Hf(0001) on V2O5(001) (shcherbinaite structure) | ML-r2SCAN+rVV10 with HSE06 band edges | n-SBH: 0.41 eV
Sb (0001) coating on BaWO$_{4}$ (001) | ML-r2SCAN+rVV10 with HSE06 band edges | n-SBH: 2.57 eV
Zn (0001) coating on corundum-structured In$_{2}$O$_{3}$ (11$\bar{2}$0) | ML-r2SCAN+rVV10 with HSE06 band edges | n-SBH: -0.59 eV
Al$_{3}$Sc (111) coating on LaOBr (001) | ML-r2SCAN+rVV10 with HSE06 band edges | n-SBH: 1.47 eV
Cu$_{3}$Au (111) coating on MgF$_{2}$ (101) | ML-r2SCAN+rVV10 with HSE06 band edges | n-SBH: 3.47 eV
Na (110) coating on Nb$_{2}$O$_{5}$ (100) | ML-r2SCAN+rVV10 with HSE06 band edges | n-SBH: 0.18 eV
Pd(001) on B2O3(01−11) (trigonal boria structure) | ML-r2SCAN+rVV10 with HSE06 band edges | n-SBH: 3.62 eV
Al(001) on CaO(001) (rock salt structure) | ML-r2SCAN+rVV10 with HSE06 band edges | n-SBH: 1.82 eV
Sn (100) coating on PbO (001) | ML-r2SCAN+rVV10 with HSE06 band edges | n-SBH: 1.00 eV
Hf(0001) on SiO2(111) (α-cristobalite structure) | ML-r2SCAN+rVV10 with HSE06 band edges | n-SBH: 3.68 eV
La (001) coating on ZnGa$_{2}$O$_{4}$ (001) | ML-r2SCAN+rVV10 with HSE06 band edges | n-SBH: 0.04 eV
Ni (111) coating on SnO (001) | ML-r2SCAN+rVV10 with HSE06 band edges | n-SBH: -0.21 eV